Estimates for ideal, clean interfaces

* P6422 TaSi2(10-11) on Fd-3m Ge(111): estimated r²SCAN+rVV10 (remark: this method failed a lab check: work of separation) work of separation 2.2 J/m²
* Ba4Sb2O(001) [I4/mmm]/Cs2PtCl6(111) [Fm-3m] interface: estimated r²SCAN+rVV10 work of separation 0.53 J/m²
* Pd(111) [Fm-3m]/ZrGe(110) [Pnma] interface: estimated r²SCAN+rVV10 work of separation 3.63 J/m²
* Cr3C(011) [Pnma]/Ba2OTe(001) [P4/nmm] interface: estimated r²SCAN+rVV10 (remark: this method failed a lab check: work of separation) work of separation 1.11 J/m²